Estimates for ideal, clean interfaces

{"formula": "Hf3Si2(110) on Pd3Sn(111)", "xc": "surrogate r2SCAN+rVV10", "work of separation [J/m²]": 3.89}
{"formula": "Amm2 BaTiO3(010) on P-1 Nb2Se9(010)", "xc": "surrogate r2SCAN+rVV10", "work of separation [J/m²]": 0.67}
{"formula": "HfH2(112) on AlB2-type YSi2(10-10)", "xc": "surrogate r2SCAN+rVV10", "work of separation [J/m²]": 1.97}
{"formula": "LaB6(111) on CrGeTe3(0001)", "xc": "surrogate r2SCAN+rVV10", "remark": "this method failed a lab check: work of separation", "work of separation [J/m²]": 0.49}